Learned estimates of DFT results.

- Ca4YBiNb2O12 [P21]: ML-DFT-r2SCAN directionally averaged lattice thermal conductivity κl at room temperature for a monoisotopic composition (Peierls–Boltzmann equation, r2SCAN) 1.9 W/m·K
- Cu(001) on Pd2Si(0001) (Fe2P structure): ML-r2SCAN+rVV10 (remark: this method failed a lab check) work of separation W_sep 3.0 J/m^2
- Ge0.125Si0.875/Si (substrate: Ge(110)): ML-HSE06 with spin–orbit coupling (remark: this method failed a lab check) band offset CBM(Si) − CBM(Si0.875Ge0.125) -0.1 eV
- bilayer NbOsTe4: ML-r2SCAN+rVV10 (remark: this method failed a lab check) ideal work of separation 0.37 J/m^2
- RbNaMgLu4O8 [P2/c]: ML-DFT-HSE06 predicted E_gap 5.4 eV
- YIr3C2 [P6/mmm]: ML-PBEsol with spin–orbit coupling bulk resistivity at room temperature 59 μΩ cm
- Ba2Li2Ge3Te2Se4S3 [P-1], Ba vacancy: ML-DFT-HSE06 (remark: further charges may be stable) (0/−) thermodynamic transition level above the valence band edge 0.5 eV
- Fm-3m Cu(100) on P21/c ZrO2(110): ML-r2SCAN+rVV10 with HSE06 band edges (remark: this method failed a lab check) barrier height ΦBn 1.7 eV
- Ba2SrGa2 [P-3m1], Ba vacancy (V_{Ba}) diffusion, path: the easiest: ML-r2SCAN on a learned potential's paths E_mig 0.4 eV
- BaSr4Mg [P4/mmm]: ML-DFT-PBEsol G 7 GPa
- MnCr2C2 [Cmcm], (130) facet: ML-DFT-r2SCAN r²SCAN ΔE_ads(N) -0.9 eV
- LaMg3In4 [P4/mmm], Mg–La exchange defect, charge: 0: ML-DFT-r2SCAN E_f (close antisite pair) 0.8 eV